A fitted model's guesses for known or invented materials.

orthorhombic CaSO4(100)/tetragonal BaSe3(100) interface by ML-r2SCAN+rVV10 (remark: this method failed a lab check) => interfacial work of separation 0.4 J/m²
L12 ScRh3(111)/orthorhombic MoO3(100) interface by ML-r2SCAN+rVV10 (remark: this method failed a lab check) => interfacial work of separation 1.9 J/m²
hexagonal MoSe2(0001)/cubic BaMoO3(100) interface by ML-r2SCAN+rVV10 (remark: this method failed a lab check) => interfacial work of separation 0.8 J/m²
bcc Ta(100)/monoclinic InTaO4(010) interface by ML-r2SCAN+rVV10 (remark: this method failed a lab check) => interfacial work of separation 2.8 J/m²